PtIn2/CdZnTe2(110) contact by ML-r²SCAN with HSE06 band edges (remark: this method failed a lab check) => electron barrier 0.66 eV
Sc2PdSrO6 [Amm2] by ML-r²SCANh => formation energy -2.72 eV per atom
InAs0.125P0.75Sb0.125/In0.8125Ga0.1875As on InP(001) by ML-HSE06 with spin–orbit coupling (remark: this method failed a lab check) => hole barrier from the first layer into the second -0.11 eV
ordered AgI0.75Cl0.25(201) surface [Cm] by ML-r²SCAN => surface energy 0.09 J/m²
junction between CdSeTe (Te fraction 0.1875) and Al0.75Ga0.25As0.375Sb0.625, pseudomorphic on Zn0.5Cd0.5Te(001) by ML-HSE06 with spin–orbit coupling (remark: this method failed a lab check) => electron barrier from the first layer into the second 0.83 eV
Na2GeC4O11 [I4/m] by ML-r²SCAN => hole mass 9.6 m_e
β-Al0.25Ga1.75O3/β-Ga2O3 on β-Al1.25Ga0.75O3(−201) by an ML model of a dielectric-dependent hybrid with spin–orbit coupling (remark: this method failed a lab check) => hole barrier from the first layer into the second -0.03 eV
BaSi2 (barium disilicide) [Pnma], Al substitutional on Si, Δμ at the growth limit of lowest defect ΔHf by ML-r²SCAN with HSE06 band edges (remark: further charges may be stable) => formation energy with Fermi level in mid gap 0.96 eV